1L ZrSe2 on a Ni(111) electrode; ML-r2SCAN+rVV10; Wad (unrelaxed): 1.3 J/m^2
1L GaS on a Mo(100) electrode; ML-r2SCAN+rVV10; Wad (unrelaxed): 4.4 J/m^2
1L MoSSe (S side down) on a Sc(0001) electrode; ML-r2SCAN+rVV10; Wad (unrelaxed): 3.0 J/m^2
1L GeS on a ZrC(100) electrode; ML-r2SCAN+rVV10; Wad (unrelaxed): 1.0 J/m^2
1L BiOI on a Ta(100) electrode; ML-r2SCAN+rVV10; Wad (unrelaxed): 1.1 J/m^2
monolayer HfSe2 on Pd(100); ML-r2SCAN+rVV10; Wad (unrelaxed): 1.4 J/m^2
1L PdS2 on a Ni(111) electrode; ML-r2SCAN+rVV10; Wad (unrelaxed): 2.0 J/m^2
1L WSSe (Se side down) on an Ir(110) electrode; ML-r2SCAN+rVV10; Wad (unrelaxed): 1.5 J/m^2
monolayer MoSi2N4 on NbS2; ML-r2SCAN+rVV10; Wad (unrelaxed): 0.3 J/m^2
1L HfS2 on an Y(10-10) electrode; ML-r2SCAN+rVV10; Wad (unrelaxed): 2.6 J/m^2
monolayer PtS2 on MoSi2(110); ML-r2SCAN+rVV10; Wad (unrelaxed): 1.3 J/m^2
1L BiOCl on a Ru(10-10) electrode; ML-r2SCAN+rVV10; Wad (unrelaxed): 0.7 J/m^2
monolayer BiOBr on Ni(111); ML-r2SCAN+rVV10; Wad (unrelaxed): 0.5 J/m^2
monolayer Sb2Te3 on Ru(10-11); ML-r2SCAN+rVV10; Wad (unrelaxed): 3.0 J/m^2
1L antimonene on a Hf(0001) electrode; ML-r2SCAN+rVV10; Wad (unrelaxed): 1.9 J/m^2
monolayer GeSe on ZrSiS; ML-r2SCAN+rVV10; Wad (unrelaxed): 0.4 J/m^2
1L PtTe2 on a 1T-TaSe2 electrode; ML-r2SCAN+rVV10; Wad (unrelaxed): 0.3 J/m^2
1L InSe on a HfN(100) electrode; ML-r2SCAN+rVV10; Wad (unrelaxed): 2.2 J/m^2
1L GaTe on a Sb(0001) electrode; ML-r2SCAN+rVV10; Wad (unrelaxed): 0.2 J/m^2
1L PbI2 on a Pd(100) electrode; ML-r2SCAN+rVV10; Wad (unrelaxed): 1.6 J/m^2
1L WSi2N4 on an Au(100) electrode; ML-r2SCAN+rVV10; Wad (unrelaxed): 0.5 J/m^2
1L GeS on a Cu(110) electrode; ML-r2SCAN+rVV10; Wad (unrelaxed): 1.7 J/m^2
1L GaTe on a NbN(100) electrode; ML-r2SCAN+rVV10; Wad (unrelaxed): 0.9 J/m^2
monolayer phosphorene on 1T-TaS2; ML-r2SCAN+rVV10; Wad (unrelaxed): 0.3 J/m^2
1L SnSe2 on a ZrC(100) electrode; ML-r2SCAN+rVV10; Wad (unrelaxed): 0.9 J/m^2
monolayer ZrS2 on RuO2(110); ML-r2SCAN+rVV10; Wad (unrelaxed): 0.3 J/m^2
1L SnSe2 on an In(101) electrode; ML-r2SCAN+rVV10; Wad (unrelaxed): 0.9 J/m^2
1L α-In2Se3 (tetrahedral In down) on a Ru(11-20) electrode; ML-r2SCAN+rVV10; Wad (unrelaxed): 4.9 J/m^2
1L GaSe on a NiAl(110) electrode; ML-r2SCAN+rVV10; Wad (unrelaxed): 0.3 J/m^2
1L h-BN on a HfSiS electrode; ML-r2SCAN+rVV10; Wad (unrelaxed): 0.3 J/m^2
monolayer BiOCl on Sc(0001); ML-r2SCAN+rVV10; Wad (unrelaxed): 5.4 J/m^2
1L ZrNCl on a Cd(10-10) electrode; ML-r2SCAN+rVV10; Wad (unrelaxed): 0.3 J/m^2